Neural-network predictions for possibly hypothetical materials (not first-principles results):

Sr vacancy migration in SrO2 (I4/mmm) (ion charge: 2, path: the easiest) was studied in ML-HSE06 on a learned potential's paths, where its migration energy equals 1.17 eV.
rhombohedral Sb2Te3 (0001) with a monoclinic LiTa3O8 (010) overlayer was studied in ML-r2SCAN+rVV10 with HSE06 band edges, where its valence band offset Ev(LiTa3O8) − Ev(Sb2Te3) equals -3.69 eV.
Within ML-r2SCAN+rVV10, Ba2H12RuC8O2 (P21) is found to have an electron effective mass of 3.2 m_e.
Within ML-DFT-r2SCAN, Sr2AlO3(010) surface (Immm) is found to have a surface energy per unit area of 0.68 J/m².